At the ML-r²SCAN+rVV10 level, trigonal KRbPuF6 in P-31c shows a predicted band gap of 1.51 eV.
According to ML-r2SCAN, monoclinic Ag2Ge2Sb2Se5Te in P21 has a predicted band gap of 1.01 eV.
At the ML-r²SCAN+rVV10 level, monoclinic Rb3La2AcSe6 in C2/m shows a predicted band gap of 2.67 eV.
According to ML-r2SCAN, tetragonal Ag5Zn2Cr in I4/mcm has a predicted band gap of 0.00 eV.
According to ML-PBEsol, Sc2Pt4InGe in Amm2 has a predicted band gap of 0.00 eV.
According to ML-r²SCAN+rVV10, triclinic CaLu2ZrSeS5 in P1 has a predicted band gap of 1.83 eV.
At the ML-r2SCAN level, monoclinic Ba3Al2Si4 in C2/m shows a predicted band gap of 0.00 eV.
According to ML-r²SCAN+rVV10, monoclinic NaLi3SiTeSe3 in Pc has a predicted band gap of 2.80 eV.